Properties predicted by machine learning for materials that may not exist (not first-principles results)

ML-r2SCAN gives Sc4Pd2AuIn (R-3m, No. 166) a maximum Drude plasma frequency of 4.41 eV. ML-r2SCAN gives Sc3Ru3Al2Si (P-62m, No. 189) a maximum Drude plasma frequency of 3.90 eV. ML-r2SCAN gives Nb3C2 (R-3c, No. 167) a maximum Drude plasma frequency of 4.12 eV. ML-r2SCAN gives YAuSi3 (I4mm, No. 107) a maximum Drude plasma frequency of 5.81 eV. ML-r2SCAN predicts that Pd2MgSb (P-6m2, No. 187) has a maximum Drude plasma frequency of 5.69 eV. ML-r2SCAN gives Mg3CuAl4 (P2_1, No. 4) a maximum Drude plasma frequency of 5.81 eV. ML-r2SCAN predicts that Sm2C2Te (C2/c, No. 15) has a maximum Drude plasma frequency of 2.43 eV. ML-r2SCAN predicts that Cs8Au5Cl (I-4, No. 82) has a maximum Drude plasma frequency of 0.80 eV. ML-r2SCAN+rVV10 gives SrNiAs (Pnma, No. 62) a maximum Drude plasma frequency of 3.52 eV. ML-r2SCAN predicts that Sr2Ga2Fe2Si5 (Amm2) has a maximum Drude plasma frequency of 2.46 eV. ML-r2SCAN predicts that Sc7In2BN3 (P3m1, No. 156) has a maximum Drude plasma frequency of 3.56 eV. ML-r2SCAN predicts that LaRhSi6 (P4/mmm, No. 123) has a maximum Drude plasma frequency of 4.19 eV.